| Crystal | Symmetry | Functional | Remark | Result |
|---|---|---|---|---|
| BiScO₃–NaTa₀.₅Sb₀.₅O₃ heterointerface grown on KTaO₃(001) | - | an ML model of a dielectric-dependent hybrid + spin-orbit coupling | this method failed a lab check | conduction band discontinuity ΔEc (positive if higher in NaTa₀.₅Sb₀.₅O₃) 0.07 eV |
| ReO₃/InAs(110) Schottky junction | - | ML-DFT (r2SCAN) | - | γ_int -0.47 J/m2 |
| iridium-niobium amorphous alloy (64 at.% Ir and 36 at.% Nb, 2.266 g/cm3) | - | ML-r2SCAN+rVV10 | a learned potential made the glass | Young's modulus 190 GPa |
| Bi2ZrTiO7 | P1 | ML-r2SCANh | - | estimated energy gap 3.86 eV |